Surrogate-model predictions

## HfO2 [Pca21], P-on-Hf substitution with substitutional W on the Hf site as its nearest neighbour
ML-HSE06 results
remark: shallow levels aren't counted
thermodynamic charge transition level (-3/-4) from the valence band: 5.21 eV